Machine-learning estimates, not calculations

## Pm-3m PdCu3(111) on R-3m Pt2Te3(0001)
ML-estimated r2SCAN+rVV10 results
work of separation: 1.5 J/m²

## trigonal Pr2O3(0001)/hexagonal TlInS2(0001) stack
ML-estimated r2SCAN+rVV10 results
work of separation: 0.33 J/m²